The following values are all machine-learning estimates of the named functional's results, rather than calculations or measurements. Some random noise has been added.

This section concerns a single Al atom replacing Ge at an interface site in the Tl/Ge(111) stack (remark: an idealized interface), whose interface segregation energy (lowest-energy interface site minus semiconductor bulk site) in ML-r²SCAN is -0.26 eV.
The ML-r²SCAN interfacial segregation energy (energy at the preferred interface site, taking the semiconductor interior as zero) for the Co interstitial at the interface between PtGe$_{2}$ (CaCl2 type) and Si(001) (remark: an idealized interface) is -1.83 eV.
We consider an extra Sc atom between lattice sites at the junction of PdGe (MnP type) and Si(111) (remark: an idealized interface), for which the ML-r²SCAN segregation energy (negative when the best interface site is more stable than a site inside the semiconductor) is about -1.5 eV.
The table lists the ML-r²SCAN energy of segregation (dopant at the optimal interface site minus dopant in the semiconductor) for substitutional Zn on the Ge site at the boundary between Ge(110) and a film of Mo$_{3}$Ge (A15) (remark: an idealized interface) as about -1.1 eV.
When Se substituting for Ge at the plane of contact between Fe and Ge(110) (remark: an idealized interface) is treated with ML-r²SCAN, the energy of segregation (dopant at the optimal interface site minus dopant in the semiconductor) is -2.16 eV.
Result for interstitial Mn placed at the Y-on-Si(110) interface (remark: an idealized interface), ML-r²SCAN level, bulk-to-interface segregation energy: about -2.25 eV.
At the ML-r²SCAN level, the minimum segregation energy (interface minus semiconductor interior, at the most favourable site) for an interstitial Cl atom at the interface of Si(111) with an overlayer of Y$_{5}$Ge$_{3}$ (remark: an idealized interface) is -5.1 eV.
ML-r²SCAN puts the segregation energy (energy change on moving the dopant from inside the semiconductor to its most stable interface site) for an interstitial Ag atom located at the SiGe(110)/Zr$_{5}$Ge$_{3}$ (Mn5Si3 type) boundary (remark: an idealized interface) at -1.75 eV.
